Machine-learning estimates, not calculations

Q: What does estimated r²SCAN+rVV10 give for Pnma Ir2Si(001) on P6/mmm VB2(10-12)?
A: The ideal work of separation is 4.38 J/m².

Q: What does estimated r²SCAN+rVV10 give for Pm-3m MgPd(100) on Pm-3m YZn(100)?
A: The ideal work of separation is 3.61 J/m².

Q: What does estimated r²SCAN+rVV10 give for LaPd$_3$(100) (Pm-3m) on Ag(110) (Fm-3m)?
A: The ideal work of separation is 2.79 J/m².

Task: estimate the estimated r²SCAN+rVV10 result for Lu(10-10) (P6$_3$/mmc) on CaTiO$_3$(010) (Pnma) (remark: this method failed a lab check: work of separation).
Answer: ideal work of separation 2.83 J/m²

Q: What does estimated r²SCAN+rVV10 give for Cu$_2$SnTe$_3$(010) (Imm2) on LuPO$_4$(100) (I4$_1$/amd) (remark: this method failed a lab check: work of separation)?
A: The ideal work of separation is 0.46 J/m².

Q: What does estimated r²SCAN+rVV10 give for Ca(111) bonded to WSi$_2$(110) (molybdenum disilicide structure) (remark: this method has passed no lab check, and failed one on pairs that react)?
A: The ideal work of separation is 2.17 J/m².

Q: What does estimated r²SCAN+rVV10 give for CoSn(20-21) (P6/mmm) on SrMg$_2$Sb$_2$(0001) (P-3m1) (remark: this method failed a lab check: work of separation)?
A: The ideal work of separation is 1.13 J/m².

Task: estimate the estimated r²SCAN+rVV10 result for Ge$_2$ON$_2$(100) (Cmc2$_1$) on NaCl(110) (Fm-3m).
Answer: ideal work of separation 1.26 J/m²